About these data: all values are estimated by a machine-learned model of the named method and are neither calculated nor measured. Some random noise has been added.

Method: surrogate HSE06; property: neutral-state binding energy; structure: the Zr interstitial directly beside the Na_i defect in cubic BN; value: about 3.3 eV.
The surrogate HSE06 value of the binding energy (separated minus paired, all defects neutral) for the nearest-neighbour pair of interstitial Li and a single H atom replacing N in β-Si3N4 is about 2.32 eV.
Using surrogate HSE06, we find that the pair binding energy (energy of the isolated neutral defects minus that of the neutral pair) for the Cr interstitial with the Y_Zn substitutional defect as its nearest neighbour in ZnS is 0.4 eV.
For a system consisting of substitutional Se on the O site and the Pt_i defect in adjacent positions in the TiO2 (I41/amd) lattice, the surrogate HSE06 pair binding energy (neutral charge states, negative if unbound) is 0.6 eV.
For the Ga-on-Sc substitution with the Sc vacancy as its nearest neighbour in Sc2O3 (Ia-3), the pair binding energy (neutral charge states, negative if unbound) expected from surrogate HSE06 is -0.37 eV.
